# Approximate values from a learned model for possibly hypothetical materials

formula  space group  functional  binding energy of the hole polaron [meV]
BeSiN₂  I4̄2d  ML-r2SCAN  196